Crystal, Space group, System, Functional, Remark, (−1/0) charge transition level above the VBM [eV]
InP, F4̄3m, substitutional Co impurity at the In site (Co_In), ML-DD-RSH-CAM, further charges may be stable, 0.24